Approximate values: calculated results with some random noise added.

At the approximate r2SCAN+rVV10 with HSE06 band edges level, the ΔEc (ThOSe relative to AuBr) for the ThOSe(001)/AuBr(001) heterointerface is about -0.9 eV.
The approximate r2SCAN+rVV10 with HSE06 band edges prediction for the ΔEc (Ca(OH)2 relative to MoS2) of the 2D heterostructure Ca(OH)2/MoS2 is about 3.2 eV.
Entry for the 2D heterostructure antimonene/MoS2 (remark: this method failed a lab check: barrier for holes): approximate r2SCAN+rVV10 with HSE06 band edges ΔEv (MoS2 relative to antimonene) = -1.5 eV.
System: the Hg0.1875Zn0.8125S0.8125Te0.1875/Ge interface (substrate: Ge(110)); functional: approximate HSE06 + SOC; ΔEv (Hg0.1875Zn0.8125S0.8125Te0.1875 relative to Ge): -1.35 eV.
